Estimates, from a fitted model

# ML-estimated Debye θ [K]; ML-estimated hardness [GPa]; ML-estimated incompressibility [GPa]; ML-estimated volume per atom [Å³/atom]; ML-estimated melting point T_m [kelvin]
O₄LuTi₂ = 480 11.9 170 11.52 2234
Au₄S₃Y₄ = 240 3.51 100 21.2 1723
Cu₁₀Sn₃Pt₇ = 270 4.82 170 14.20 1292
BaPdP = 240 3.96 73 24.0 1461
DyYbPt = 170 2.40 80 24.2 1603
AgZn3AlS5 = 310 2.85 72 20.2 1487
Mg₀.₉₆Hg₀.₀₄Pd₁.₂₅As = 250 3.94 100 16.96 1233
SmNi₂Ga₂ = 270 4.58 100 16.73 1366
Te₂PbAu₂ = 120 1.26 41 26.6 891
Y₈Si₃Ni = 310 4.45 65 25.2 1632
TbAl₄Si₂Rh = 430 5.5 110 17.67 1527
TeCo₂B₂ = 390 8.3 120 12.41 1453
LuCoPd4 = 280 4.26 160 15.95 1634
Ti₃AlC₀.₂Si₀.₈N = 670 5.7 170 13.18 2137
BaCrAs₂Ru = 260 4.44 65 21.3 1627
Li₂CuPb = 240 1.50 48 16.55 930